Estimates from a network trained on simulations for real and hypothetical materials (not first-principles results).

Calculations on a neutral scandium vacancy defect in Hf2Sc [P-3m1, no. 164] with ML-r²SCAN yield a net moment change per monovacancy (ΔM_vac) of 0.006 μ_B.